| compound | space group | functional | result |
|---|---|---|---|
| gold bromide (AuBr<sub>7</sub>) | Cmcm | ML-r2SCAN+rVV10 | hole effective mass 1.6 mₑ |
| Cs<sub>2</sub>CaAg<sub>2</sub>(SCN)<sub>6</sub>·2H<sub>2</sub>O | P2<sub>1</sub>/c | ML-r2SCAN+rVV10 | hole effective mass 4 mₑ |
| Zn<sub>4</sub>In<sub>2</sub>As<sub>2</sub>NCl<sub>5</sub> | P1 | ML-HSE06 with spin-orbit coupling where it matters, averaged at 300 K | HSE06 mean hole effective mass m<sub>h</sub>* 0.7 mₑ |
| cesium uranium vanadium oxide (Cs<sub>4</sub>U<sub>2</sub>V<sub>2</sub>O<sub>13</sub>) | Pmmn | ML-DFT-r2SCAN | hole effective mass 6 mₑ |
| yttrium tantalum niobium oxide (Y<sub>2</sub>Ta<sub>3</sub>Nb<sub>3</sub>O<sub>18</sub>) | Pnma | ML-DFT-r2SCAN | hole effective mass 6 mₑ |
| Ga<sub>5</sub>H<sub>9</sub>YCl<sub>3</sub>CuSrO<sub>3</sub> | Cc | ML-r2SCAN+rVV10 | hole effective mass 5 mₑ |
| Zn<sub>4</sub>TeS<sub>3</sub> | R3m | ML-r2SCAN, without spin-orbit coupling, averaged at 300 K, over all directions | ⟨m<sub>h</sub>*⟩ 0.5 mₑ |
| SrBaYBiO<sub>6</sub> | P-4n2 | ML-DFT-r2SCAN | hole effective mass 2.9 mₑ |
| BaZnAs<sub>2</sub>O<sub>5</sub> | P-1 | ML-DFT-r2SCAN | hole effective mass 4 mₑ |
| RbBe2B2O4(BO3) | Pmn21 | ML-DFT-r2SCAN | hole effective mass 7 mₑ |
| Tb<sub>3</sub>Ge<sub>2</sub>O<sub>6</sub>Cl<sub>5</sub> | C2/m | ML-DFT-r2SCAN | hole effective mass 4 mₑ |
| palladium thallium fluoride (PdTlF<sub>5</sub>) | C2/c | ML-r2SCAN+U | hole effective mass 1.9 mₑ |
| Mg<sub>5</sub>Be<sub>3</sub>Zn<sub>5</sub>Hg<sub>2</sub>S<sub>15</sub> | P-4m2 | ML-r2SCAN+rVV10 | hole effective mass 1.1 mₑ |
| SrLi<sub>14</sub>Tl<sub>7</sub>V<sub>7</sub>S<sub>30</sub> | Imm2 | ML-DFT-r2SCAN | hole effective mass 5 mₑ |
| Y2ZnSe4 | P21/m | ML-DFT-r2SCAN | hole effective mass 0.5 mₑ |
| lithium calcium tantalum oxide (LiCaTaO<sub>4</sub>) | P31c | ML-DFT-r2SCAN | hole effective mass 4 mₑ |
| RbNaGeSeS2 | C2/m | ML-r2SCAN+rVV10 | hole effective mass 1.7 mₑ |
| KPuCl6 | C2/m | ML-r2SCAN+rVV10 | hole effective mass 4 mₑ |
| Sr3MoN4 | Pbca | ML-DFT-r2SCAN | hole effective mass 9 mₑ |
| KTl<sub>3</sub>Ge<sub>2</sub>Br<sub>8</sub> | P3 | ML-r2SCAN+rVV10 | hole effective mass 1.4 mₑ |
| AgInGeTe<sub>4</sub> | I-4 | ML-r2SCAN+rVV10 | hole effective mass 0.5 mₑ |
| Cs10Zn3Cu2H20 | Pnma | ML-DFT-r2SCAN | hole effective mass 5 mₑ |
| Zn2Fe3CoO8 | R-3m | ML-r2SCAN+U | hole effective mass 3.0 mₑ |
| YbBi<sub>2</sub>O<sub>4</sub>Cl | I4cm | ML-DFT-r2SCAN | hole effective mass 2.4 mₑ |